Neural-network predictions.

[ML-DFT-r2SCAN] Rb3Ag2SnHg7F23 in I-42d: hole effective mass = 21 m_e
[ML-r²SCAN+rVV10] K3U2PaAs3N3 in C2/m: heat of formation = -1.2 eV atom⁻¹
[ML-DFT-HSE06] BaLa2Mg6In3Si3 in P4mm: predicted band gap E_g = 0.0 eV
[ML-DFT-r2SCAN] Cd9Al14GeS32 in C2/m, (110) face: ionization energy = 6.1 eV
[ML-DFT-r2SCAN] HfNiAgPt in C2/c: bulk modulus = 177 GPa
[ML-DFT-r2SCAN] Zr4Co2In4Ti in P2/m, (111) face: work function Φ = 4.1 eV
[ML-r²SCAN+rVV10] Na3DyCl6 in P21/c, (001) face (remark: 4f levels left out): ionization energy = 7.5 eV
[ML-DFT-r2SCAN] largely disordered Al3Hf/Al2O3, with 2 interfacial O atoms per nm² (remark: a learned potential made the glass): rigid work of separation = 2.2 J m-2
[ML-r²SCAN, quasi-harmonic to first order] PrSi2 in I4/mmm: r²SCAN orientation-averaged coefficient of linear thermal expansion at 300 K = 14 10⁻⁶/K
[ML-r²SCAN+U] Mn3S8 in C2/m: heat of formation = -0.5 eV atom⁻¹
[ML-r²SCAN+rVV10 with HSE06 band edges] Sb2Te3 in C2/m, Te-on-Sb antisite defect (TeSb), at the allowed chemical potentials that minimize its formation energy (remark: further charges may be stable): formation energy for E_F in the middle of the band gap = 0.6 eV
[ML-DFT-r2SCAN] KLaSi in Pmmn, (011) face: work function Φ = 2.1 eV
[ML-DFT-r2SCAN] NbPd2Pt5 in I4/mmm, Pd and Nb on each other's sites, charge: 0: close anti-site pair energy = 0.9 eV
[ML-HSE06 + SOC] Al0.5Ga0.5As/In0.1875Ga0.8125Sb on GaAs(001) (remark: this method failed a lab check): valence band offset of Al0.5Ga0.5As with respect to In0.1875Ga0.8125Sb = -1.5 eV
[ML-r²SCAN+U] Ba15Cu8MgIr8O48 in P1: modulus of rigidity = 47 GPa
[ML-DFT-r2SCAN] Ca3BAs3 in P4/mmm, neutral Ca vacancy, Ca-rich: ΔE_f = 3.7 eV
[ML-DFT-r2SCAN] Ba4Ra(CN2)4F2 in P21/c, (100) face: ionization energy = 5.1 eV
[ML-DFT-r2SCAN] Y6MgIn in P4/mmm: heat of formation = -0.2 eV atom⁻¹
[ML-r²SCAN+rVV10] ordered Mg0.8Zn0.2S in I-4m2, temperature: 300: isotopically pure average lattice thermal conductivity at 300 K (r2SCAN, BTE) = 18 W/m·K
[ML-DFT-r2SCAN] Li2Au2GaO5 in C2/m: heat of formation = -1.3 eV atom⁻¹
[ML-DFT-r2SCAN] Al9Zn4Cr in I4/mmm, (103) surface: E_ads(O) from r2SCAN = -2.0 eV
[ML-r²SCAN+rVV10 with HSE06 band edges] P63/mmc AuSn(10-11) on Fm-3m CeO2(110) (remark: this method failed a lab check): barrier height Φ_Bn = 0.8 eV
[ML-DFT-r2SCAN] AcMg4Ga2 in Cmmm: heat of formation = -0.3 eV atom⁻¹
[ML-r²SCAN+rVV10] RbAc2NiCl in Pm: plasma energy = 1.8 eV